Rh(001)/B-type pentoxide-type Ta₂O₅(110) interface by ML-r2SCAN+rVV10 (remark: this method failed a lab check) -> work of separation 1.50 J/m²
Si₀.₅₁Se₀.₃Te₀.₁₉ glass by ML-r2SCAN+rVV10 (remark: a learned potential made the glass) -> density 3.54 g/cm³
BaCaGe2S4 (space group I4mm) by ML-HSE06, on the structure from r2SCAN+rVV10 -> electronic permittivity in HSE06 7.37
CaMgZnP2 (space group P3m1), (01-11) surface by ML-r2SCAN+rVV10 -> surface energy 0.78 J/m2
triclinic KSn₂I₅ (space group P1), at 300 K by ML-r2SCAN+rVV10 -> isotopically pure lattice thermal conductivity 0.295 W/(m K)
ML arsenene in contact with Ir(110) by ML-r2SCAN+rVV10 with HSE06 band edges (remark: this method failed a lab check) -> electron barrier 0.93 eV
GaAs₁₋ₓPₓ (x = 0.125)/GaAs interface (substrate: MgS₀.₅Se₀.₅(001)) by ML-HSE06+SOC (remark: this method failed a lab check) -> electron barrier from the first layer into the second -0.05 eV
monoclinic Cs₂SiTeSe₂ (space group C2/m), Te-site Zr by ML-r2SCAN+rVV10 with HSE06 band edges (remark: further charges may be stable) -> transition level above valence band (+1/0) 1.32 eV
rhombohedral Ca₂CuSn₂P (space group R3m) by ML-r2SCAN -> formation energy -0.67 eV/atom
tetragonal MgIn₄GaSnPd₆ (space group P4/mmm) by ML-r2SCAN, quasi-harmonic to first order -> mean linear thermal expansion at 300 K by r2SCAN 18.5 10⁻⁶/K
trigonal Sr₃Ca₄Ti₄Nb₆Co₆O₃₅ (space group P-3) by ML-r2SCAN+U -> formation energy -2.87 eV/atom
monolayer MoSi2N4 on Cu(100) by ML-r2SCAN+rVV10 -> unrelaxed work of separation 0.50 J/m²
barium hafnium oxynitride glass (Ba₀.₇₂Hf₀.₂₈O₀.₇₀₈N₀.₃₈₁) by ML-r2SCAN+rVV10 (remark: a learned potential made the glass) -> density 6.23 g/cm³
TiSi₂(010) (Cmcm) contact on tetragonal Sr₂TiO₄(001), coincidence cell 2 by ML-r2SCAN+rVV10 with HSE06 band edges (remark: this method failed a lab check) -> electron barrier 0.03 eV
triclinic SrGa₂Si₃O₁₀ (space group P1) by ML-r2SCAN -> mean lattice thermal conductivity with one isotope of each element at 300 K by the Boltzmann equation in r2SCAN 2.62 W/(m K)
rhombohedral Ca₃MoO₆ (space group R-3), interstitial H atom by ML-DD-RSH-CAM (remark: further charges may be stable) -> transition level above valence band (0/-1) 5.06 eV
tetragonal GdNiSi (space group I4₁md) by ML-HSE06 -> estimated band gap 0.00 eV
trigonal SrMg₂Sb₂(10-11) on a cubic AlSb(110) substrate by ML-r2SCAN+rVV10 (remark: this method failed a lab check) -> work of separation 0.45 J/m²
film of TiSb₂ on AlP(001) by ML-r2SCAN -> interface energy 1.05 J/m²
AgBSnSe4 (space group I-4) by ML-r2SCAN+rVV10 (remark: without LO-TO splitting) -> highest zone-center phonon 558 cm-1
orthorhombic HfZr₂N₄ (space group Cmc2₁) by ML-r2SCAN -> formation energy -1.84 eV/atom
hexagonal Mg₂TiO₃ (space group P6₃/mmc), temperature: 300 by ML-r2SCAN -> mean lattice thermal conductivity with one isotope of each element at 300 K by the Boltzmann equation in r2SCAN 41 W/(m K)
silicon magnesium oxynitride glass (Si₀.₇₅Mg₀.₂₅O₀.₈₅₇N₀.₅₉₅) by ML-r2SCAN+rVV10 (remark: a learned potential made the glass) -> Young's modulus 142 GPa
cubic ZrIr₃(110) contact on hexagonal GaN(11-20) by ML-r2SCAN+rVV10 with HSE06 band edges (remark: this method failed a lab check) -> electron barrier 1.29 eV
orthorhombic Yb₉Hf₃Ti₄Fe₄ (space group Cmcm), (130)-oriented surface by ML-r2SCAN -> work function 3.01 eV
tetragonal MoGa₂In (space group P4/mmm) by ML-r2SCAN -> plasma frequency 5.01 eV
IrSn2 on BAs(001) by ML-r2SCAN -> interface energy 0.89 J/m²
Y5Ge3 on 3C-SiC(001) by ML-r2SCAN with HSE06 band edges (remark: this method failed a lab check) -> electron barrier 0.42 eV
hexagonal BaLaSi₄N₇ (space group P6₃mc), (21-30)-oriented surface by ML-r2SCAN -> surface energy 1.68 J/m2
BaGe on 4H-SiC(000-1) by ML-r2SCAN with HSE06 band edges (remark: this method failed a lab check) -> electron barrier 2.17 eV
InAs₁₋ₓPₓ (x = 0.5625)/InₓAl₁₋ₓAs (x = 0.875) interface (substrate: InP(001)) by ML-HSE06+SOC (remark: this method failed a lab check) -> electron barrier from the first layer into the second -0.09 eV
rhombohedral Li₃Y₂AlTe₆ (space group R3c) by ML-r2SCAN -> estimated band gap 1.35 eV